These calculated values have been blurred a little, so none is exact.

For Mg migration by the vacancy mechanism in TiO2 (P42/mnm, rutile, on Ti's site, paired with a vacancy of Ti, charge -6) (remark: 1 of the search's elastic bands or relaxations gave no result, which could hide a lower path; The guest and the vacancy have formal charges of one sign, so they may repel, and be kept together only by the definition), approximate HSE06 gives the 3D migration barrier as about 1.78 eV.
For Ga$_{i}$ migration in bixbyite Y$_{2}$O$_{3}$ (1+ charge state), the 3D migration barrier expected from approximate HSE06 is 0.88 eV.
Approximate HSE06 | Zr migration by the interstitial mechanism in LaAlO3 (R-3c, rhombohedral, charge +4) (remark: In r2SCAN a form with the displaced host atom further from the guest, or the host further rearranged, lies up to 0.5 eV below the lowest compact form) | 3D migration barrier | about 3.18 eV
Estimated 3D migration barrier for Br migration by the interstitial mechanism in LaAlO3 (R-3c, rhombohedral, charge +1) (approximate r2SCAN): about 1.7 eV.
As for Ge migration by the vacancy mechanism in TiO2 (I41/amd, anatase, on Ti's site, paired with a vacancy of Ti, charge -4) (remark: The r2SCAN search in 96 sites also met a path whose top is at only about 2.0 eV), the (1 0 $\bar{1}$) in-plane migration barrier with approximate r2SCAN comes out at about 2.4 eV.
Q: What is the approximate r2SCAN 3D migration barrier for Zr$_{i}$ migration in zinc-blende ZnTe (2+ charge state, unpaired electrons: 2) (remark: The search reached its limit of time before it had tried every likely hop, so a lower path is likelier than usual; If the spin changes on the way, to 0 unpaired electrons, the barrier in r2SCAN could be as low as 1.25 eV)? A: about 1.74 eV.
For reference, the approximate HSE06 migration barrier along [0 1 0] for Cr$_{i}$ migration in ordered crystalline InGaZnO$_{4}$ (3+ charge state, unpaired electrons: 3) (remark: r2SCAN's barrier changed by +0.41 eV from the smaller supercell to the larger, so it may not be converged in the cell's size) is about 1.6 eV.
With approximate HSE06, the (0 0 1) in-plane migration barrier for Ag$_{i}$ migration in wurtzite GaN (1+ charge state) is 0.11 eV.
Within the approximate HSE06 approximation, the 3D migration barrier for Va$_{Sn}$-mediated Y$_{Sn}$ diffusion in rutile SnO$_{2}$ (5- charge state) (remark: r2SCAN's barrier changed by -0.40 eV from the smaller supercell to the larger, so it may not be converged in the cell's size; The guest and the vacancy have formal charges of one sign, so they may repel, and be kept together only by the definition) takes the value about 2.46 eV.
Approximate HSE06 puts the migration barrier along [0 0 1] for Zn$_{i}$ migration in α-quartz SiO$_{2}$ (neutral charge state) at 0.05 eV.
With approximate HSE06, the migration barrier along [0 1 0] for H migration by the interstitial mechanism in Si2N2O (Cmc21, orthorhombic, charge -1) is about 0.94 eV.
[approximate r2SCAN] The 3D migration barrier for Va$_{Ru}$-mediated Ag$_{Ru}$ diffusion in hcp Ru is 2.1 eV.
For Pd$_{i}$ migration in bixbyite In$_{2}$O$_{3}$ (2+ charge state, unpaired electrons: 2) (remark: The lowest form's or the saddle's largest moves, in the smaller cell and then in HSE06, add up to over 0.8 Å, so HSE06's value is less sure; If the spin changes on the way, to 0 unpaired electrons, the barrier in r2SCAN could be as low as 1.35 eV; If the spin changes on the way, to 0 unpaired electrons, the barrier in HSE06 could be as low as 1.25 eV), the 3D migration barrier expected from approximate HSE06 is about 1.91 eV.
In this work, the ($\bar{1}$ 0 2) in-plane migration barrier for Sn migration by the interstitial mechanism in HfO2 (P21/c, monoclinic, charge +4) at the approximate HSE06 level is about 2.30 eV.
The table lists the approximate r2SCAN (0 0 1) in-plane migration barrier for Zr migration by the interstitial mechanism in YOF (R-3m, rhombohedral, charge +2, unpaired electrons: 2) (remark: In r2SCAN the search met a form with two or more host atoms on other elements' sites, 4.4 eV under the path's top; If the spin changes on the way, to 0 unpaired electrons, the barrier in r2SCAN could be as low as 4.44 eV; If the spin changes on the way, to 0 unpaired electrons, the barrier in HSE06 could be as low as 4.43 eV) as 4.47 eV.
